Machine-learning estimates, not calculations

crystal & functional & remark & result \\
\hline
Ru7B3(11-20) [P63mc] on a Ru2Si(010) [Pnma] substrate & ML-estimated r2SCAN+rVV10 & - & separation work 4.86 J m-2 \\
Co2MnSn(110) [Fm-3m] on a BaZnOS(110) [Cmcm] substrate & ML-estimated r2SCAN+rVV10 & this method failed a lab check: work of separation & separation work 1.63 J m-2 \\
Sn(101) [I41/amd] on a Sr2GeSe4(100) [Ama2] substrate & ML-estimated r2SCAN+rVV10 & this method failed a lab check: work of separation & separation work 0.49 J m-2 \\
Cu2O(110) [Pn-3m] on a Sr3SiO(100) [Pnma] substrate & ML-estimated r2SCAN+rVV10 & - & separation work 2.46 J m-2 \\
W2C(010) [Pbcn] on a CoSi(111) [P213] substrate & ML-estimated r2SCAN+rVV10 & - & separation work 4.66 J m-2 \\
Ta(110) deposited on N-terminated TaN(0001) (tungsten carbide type) & ML-estimated r2SCAN+rVV10 & this method has passed no lab check, and failed one on pairs that react & ideal work of separation (W_sep) 6.57 J m-2 \\
TaP(001) [I41md] on a Cu3Sn(001) [Pmmn] substrate & ML-estimated r2SCAN+rVV10 & - & separation work 3.39 J m-2 \\
SrTl(110) [Pm-3m] on a Fe3Al2Si4(010) [Cmcm] substrate & ML-estimated r2SCAN+rVV10 & - & separation work 1.98 J m-2 \\
WC(11-20) [P-6m2] on a BaSnO3(100) [Pm-3m] substrate & ML-estimated r2SCAN+rVV10 & this method failed a lab check: work of separation & separation work 2.63 J m-2 \\
CdSiAs2(110) [I-42d] on a MgGeP2(110) [I-42d] substrate & ML-estimated r2SCAN+rVV10 & - & separation work 1.57 J m-2 \\
Im-3m Mo(111) on I41md TaP(101) & ML-estimated r2SCAN+rVV10 & - & separation work 3.87 J m-2 \\
HfMo2(111) [Fd-3m] on a Mg(0001) [P63/mmc] substrate & ML-estimated r2SCAN+rVV10 & - & separation work 3.38 J m-2 \\
I4/mcm TiSb2(101) on Pmn21 Te2SO7(010) & ML-estimated r2SCAN+rVV10 & this method failed a lab check: work of separation & separation work 0.46 J m-2 \\
P63/mmc Ru(0001) on F-43m GaAs(110) & ML-estimated r2SCAN+rVV10 & this method failed a lab check: work of separation & separation work 2.51 J m-2 \\
WSi2(110) [I4/mmm] on a ZrB12(111) [Fm-3m] substrate & ML-estimated r2SCAN+rVV10 & - & separation work 4.09 J m-2 \\
Bi(0001) [R-3m] on a Ta(110) [Im-3m] substrate & ML-estimated r2SCAN+rVV10 & - & separation work 1.51 J m-2 \\
P-3m1 Mg3Sb2(0001) on P-3m1 AgScSe2(10-12) & ML-estimated r2SCAN+rVV10 & - & separation work 1.04 J m-2 \\
NbRh3(111) [Pm-3m] on an InBi(102) [P4/nmm] substrate & ML-estimated r2SCAN+rVV10 & - & separation work 2.53 J m-2 \\
CuAl2(110) [I4/mcm] on a RbHoSe2(10-14) [R-3m] substrate & ML-estimated r2SCAN+rVV10 & this method failed a lab check: work of separation & separation work 0.87 J m-2 \\
Sb(01-15) [R-3m] on a Re(10-10) [P63/mmc] substrate & ML-estimated r2SCAN+rVV10 & - & separation work 2.4 J m-2 \\
P4/mmm TiAl(001) on P4/mbm KAlF4(001) & ML-estimated r2SCAN+rVV10 & this method failed a lab check: work of separation & separation work 0.13 J m-2 \\
Mo(110) deposited on orthorhombic perovskite-type YAlO3(100) & ML-estimated r2SCAN+rVV10 & this method failed a lab check: a work of adhesion's change between two substrates & ideal work of separation (W_sep) 1.86 J m-2 \\
Au(111) deposited on C-terminated ζ-Fe2N-type W2C(110) & ML-estimated r2SCAN+rVV10 & this method has passed no lab check, and failed one on pairs that react & ideal work of separation (W_sep) 2.29 J m-2 \\
ZnCl2(100) [Pna21] on a Li2PdO2(001) [Immm] substrate & ML-estimated r2SCAN+rVV10 & - & separation work 0.65 J m-2 \\
ZnCN2(110) [I-42d] on a ScF3(110) [Pm-3m] substrate & ML-estimated r2SCAN+rVV10 & - & separation work 0.49 J m-2 \\
CuPd(110) deposited on Ti-terminated 211 MAX-type Ti2AlC(0001) & ML-estimated r2SCAN+rVV10 & this method has passed no lab check, and failed one on pairs that react & ideal work of separation (W_sep) 4.83 J m-2 \\
C2/m NbSb2(20-1) on P-62m Pd2Si(11-21) & ML-estimated r2SCAN+rVV10 & - & separation work 1.88 J m-2 \\
P4/mmm NbRu(110) on Pnma Fe3C(110) & ML-estimated r2SCAN+rVV10 & - & separation work 4.38 J m-2 \\
ZrRu(100) [Pm-3m] on a BaGeF6(10-10) [R-3m] substrate & ML-estimated r2SCAN+rVV10 & this method failed a lab check: work of separation & separation work 2.77 J m-2 \\
Rh(110) [Fm-3m] on an Ag3AsS4(010) [Pmn21] substrate & ML-estimated r2SCAN+rVV10 & this method failed a lab check: work of separation & separation work 2.54 J m-2 \\
HfS3(001) [P21/m] on a CaZrO3(001) [Pnma] substrate & ML-estimated r2SCAN+rVV10 & - & separation work 0.39 J m-2 \\
P63/mmc Ti2GaN(0001) on P63/mmc Sr(0001) & ML-estimated r2SCAN+rVV10 & - & separation work 2.1 J m-2 \\